Formula; Symmetry; System; Theory; Remark; Result
amorphous La64W19Ge17 oxide; -; -; ML-r2SCAN+rVV10; a learned potential made the glass; mass density ρm 6.17 g/cm^3
non-crystalline Sc0.71La0.16Y0.13O0.879N0.414; -; -; ML-r2SCAN with HSE06's shift; "a learned potential made the glass; this method failed a lab check"; predicted Tauc optical gap 3.41 eV
orthorhombic Hf6Al2MoCN2; Fmm2, No. 42; -; ML-r²SCAN; -; electron-phonon resistivity at 300 K 41.3 uOhm cm
orthorhombic Cu2SnTe3(010) grown on rhombohedral SnSb2Te4(0001); -; -; ML-r2SCAN+rVV10; this method failed a lab check; work of separation 0.24 J m⁻²
1L-PbI2 contacted by Ti(10-10); -; -; ML-r2SCAN+rVV10; -; ideal work of separation (unrelaxed) 2.64 J m⁻²
amorphous Ta57Zn28Ba15 oxide; -; -; ML-r²SCAN; a learned potential made the glass; DC dielectric constant 16.9
I41/a BaMoO4(001) on R-3m NaInSe2(01-12); -; -; ML-r2SCAN+rVV10 with HSE06 band edges; -; VBM of the film relative to the substrate -1.96 eV
orthorhombic SrY5Mg6Co5Ir4; Pmmm, No. 47; (001) surface plane; ML-r²SCAN; -; meta-GGA (r2SCAN) adsorption energy for *O -1.91 eV
orthorhombic NaLi3Al4Si2O12; C222, No. 21; -; ML-r²SCAN; -; valence-band hole effective mass 7.6 m₀
Cd(0001) on SrF2(110) (fluorite structure); -; -; ML-r2SCAN+rVV10 with HSE06 band edges; -; n-type Schottky barrier 3.66 eV
cubic OsNiGa2; Fm-3m, No. 225; -; ML-GGA-PBEsol; -; predicted energy band gap 0.00 eV
monoclinic Ba6Ca4Ta5N15; Cc, No. 9; Zr at the Ta position (Zr_Ta); ML-r2SCAN with HSE06 band edges; further charges may be stable; (0/+1) thermodynamic transition level above the valence band edge 0.38 eV
monoclinic ZnC4O2Br2; P2_1/c, No. 14; -; ML-r2SCAN+rVV10; -; predicted energy band gap 3.64 eV
orthorhombic SrCrO4·H2O; Pbca, No. 61; -; ML-r²SCAN; -; average electron effective mass 11.3 m₀
half-Heusler YNiSb(110)/orthorhombic GeSe(001); -; -; ML-r2SCAN+rVV10 with HSE06 band edges; -; VBM of the film relative to the substrate 0.32 eV
ScNi on diamond(111); -; -; ML-r2SCAN with HSE06 band edges; this method failed a lab check; n-type Schottky barrier 4.06 eV